Rough figures, taken from calculations and perturbed at random.

Property: transition level below conduction band (+2/+1); system: the (Si_Ga + Ti_Ga) complex in beta-Ga₂O₃ (C2/m); approximate hybrid DFT (HSE06) value: about 0.99 eV.
Here the conduction offset (film less substrate) for P6222 CrSi2(10-10) on F-43m LuNiSb(110) is given by approximate r²SCAN+rVV10 with HSE06 band edges as 0.73 eV.
Turning to Hf on Al's site next to interstitial H in α-Al2O3 (R-3c), the approximate DFT (r2SCAN) transition level above valence band (-1/-2) amounts to about 7.02 eV.
The short answer is that the approximate DFT (r2SCAN) metastable transition level above valence band (-1/-2) for the (Sc_Hf + Y_Hf) complex in monoclinic ordered Hf₀.₅Zr₀.₅O₂ (Pc, long-range-ordered alloy) is 0.44 eV.
Method: approximate hybrid DFT (HSE06); property: binding energy (positive if they attract) (between neutral defects); structure: the (Al_Ti + Ga_Ti) complex in rutile O₂Ti (P4₂/mnm) (remark: sensitive to the host's soft mode); value: about 0.77 eV.
Entry for BiO₂(111̄) covered by InSb(110): approximate r²SCAN+rVV10 with HSE06 band edges conduction offset (film less substrate) = -0.6 eV.
Checked the approximate DFT (r2SCAN) segregation energy (from the interior of GaAs) for interstitial F at the In₀.₂₅Ga₀.₇₅As/GaAs(001) interface (impurity sheet density 1.56×10¹⁴ cm⁻²) and got -0.2 eV.
